Surrogate-model predictions

[surrogate HSE06] diamond cubic Si (space group Fd-3m), complex of a Be_Si substitution and gallium in place of one silicon atom (remark: shallow levels aren't counted): transition level above valence band (-1/-2) = 0.48 eV
[estimated HSE06] α-quartz SiO2, missing O atom paired with an extra, interstitial Be atom (remark: shallow levels aren't counted): transition level for 0/-1 relative to the VBM = 7.29 eV
[ML-estimated HSE06] rutile TiO2, nearest-neighbor pair of S on the O site and Al substituting for Ti (remark: shallow levels aren't counted): transition level for +5/+3 relative to the VBM = 1.26 eV
[ML-predicted HSE06] HfO2 (space group Pca21), carbon in place of one oxygen atom paired with molybdenum substituting for hafnium (remark: shallow levels aren't counted): ε(+4/0) − E_V = 2.59 eV